- Sr₆SnO₈ (No. 225), Sr diffusion via vacancies, ion charge: 2, path: the easiest: ML-HSE06 on a learned potential's paths migration barrier 0.9 eV
- LaAlO₃ (No. 221), O diffusion via vacancies, ion charge: -2, path: the easiest: ML-HSE06 on a learned potential's paths migration barrier 0.6 eV
- ordered InSb₀.₅As₀.₅ (No. 33), Asᵢ diffusion, path: the easiest: ML-r2SCAN on a learned potential's paths migration barrier 0.6 eV
- SiZrSe₄ (No. 4), Se diffusion via vacancies, ion charge: -2, path: the easiest: ML-r2SCAN on a learned potential's paths migration barrier 1.1 eV
- Ni₂ScNbO₆ (No. 225), Niᵢ diffusion, ion charge: 2, path: the easiest: ML-HSE06 on a learned potential's paths migration barrier 1.7 eV
- YCu5S4 (Immm), Y migration by the vacancy mechanism, charge: 1, path: the easiest: ML-HSE06 on a learned potential's paths migration barrier 1.5 eV
- CoP (No. 216), Coᵢ diffusion, ion charge: 3, path: the easiest: ML-r2SCAN+rVV10 on a learned potential's paths migration barrier 1.0 eV
- Sr₇MgBe₁₃As₁₄ (No. 143), Srᵢ diffusion, ion charge: 2, path: the easiest: ML-HSE06 on a learned potential's paths migration barrier 0.8 eV
- SrWO4 (P2/c), O migration by the vacancy mechanism, charge: -2, path: the easiest: ML-r2SCAN on a learned potential's paths migration barrier 0.8 eV
- Sr₆ZrSe₈ (No. 225), Se diffusion via vacancies, ion charge: -2, path: the easiest: ML-HSE06 on a learned potential's paths migration barrier 1.9 eV
- NaLiZnBr₄ (No. 74), Liᵢ diffusion, ion charge: 1, path: the easiest: ML-HSE06 on a learned potential's paths migration barrier 0.1 eV
- C21H14N2O2 (P-1), C migration by the vacancy mechanism, charge: 2, path: the easiest: ML-HSE06 on a learned potential's paths migration barrier 1.1 eV
- Th₂ZrO₆ (No. 71), O diffusion via vacancies, ion charge: -2, path: the easiest: ML-r2SCAN on a learned potential's paths migration barrier 0.7 eV
- Ca4TaSbO9 (P-3c1), O migration by the vacancy mechanism, charge: -2, path: the easiest: ML-HSE06 on a learned potential's paths migration barrier 0.8 eV
- ZrPd4Au7 (P-1), Pd migration by the interstitial mechanism, path: the easiest: ML-r2SCAN on a learned potential's paths migration barrier 0.5 eV
- FeAl₃N₄ (No. 8), N diffusion via vacancies, ion charge: -3, path: the easiest: ML-HSE06 on a learned potential's paths migration barrier 2.6 eV
- ZnSnO₃ (No. 148), Znᵢ diffusion, ion charge: 2, path: the easiest: ML-HSE06 on a learned potential's paths migration barrier 1.5 eV
- P₂S₃ (No. 166), S diffusion via vacancies, ion charge: -2, path: the easiest: ML-r2SCAN+rVV10 on a learned potential's paths migration barrier 0.7 eV
- VAs4Te7 (P-3m1), V migration by the interstitial mechanism, charge: 2, path: the easiest: ML-r2SCAN+rVV10 on a learned potential's paths migration barrier 1.2 eV
- ordered K₀.₅Rb₀.₅BS₂ (No. 5), Rbᵢ diffusion, ion charge: 1, path: the easiest: ML-HSE06 on a learned potential's paths migration barrier 0.2 eV
- Y₂GeWO₈ (No. 82), O diffusion via vacancies, ion charge: -2, path: the easiest: ML-r2SCAN on a learned potential's paths migration barrier 0.7 eV
- Zr3O3N2 (Cmcm), N migration by the vacancy mechanism, charge: 3, path: the easiest: ML-r2SCAN on a learned potential's paths migration barrier 1.9 eV
- SrTc₂O₆ (No. 162), Srᵢ diffusion, ion charge: 2, path: the easiest: ML-HSE06 on a learned potential's paths migration barrier 0.9 eV
- Y₃Pd₄Pt₃ (No. 75), Pt diffusion via vacancies, path: the easiest: ML-r2SCAN on a learned potential's paths migration barrier 1.6 eV
- Ra2Cu3O5 (Cmmm), O migration by the vacancy mechanism, charge: -2, path: the easiest: ML-r2SCAN on a learned potential's paths migration barrier 1.1 eV
- ScCrO₃ (No. 62), Sc diffusion via vacancies, ion charge: 3, path: the easiest: ML-r2SCAN on a learned potential's paths migration barrier 2.7 eV
- NaSr2AcS4 (P2/m), Na migration by the interstitial mechanism, charge: 3, path: the easiest: ML-r2SCAN on a learned potential's paths migration barrier 0.5 eV
- K₃Ni₄Sb₄O₁₂ (No. 109), Ni diffusion via vacancies, ion charge: 2, path: the easiest: ML-HSE06 on a learned potential's paths migration barrier 1.7 eV
- VB (No. 62), Bᵢ diffusion, path: the easiest: ML-r2SCAN on a learned potential's paths migration barrier 1.1 eV
- NaBa3MoO6 (C2/c), O migration by the vacancy mechanism, charge: -2, path: the easiest: ML-r2SCAN+U on a learned potential's paths migration barrier 1.0 eV
- K₅Na₂AgTe₅O₁₁ (No. 123), Teᵢ diffusion, ion charge: 1, path: the easiest: ML-r2SCAN on a learned potential's paths migration barrier 0.6 eV
- RuGaS₂ (No. 166), Sᵢ diffusion, path: the easiest: ML-r2SCAN+U on a learned potential's paths migration barrier 0.7 eV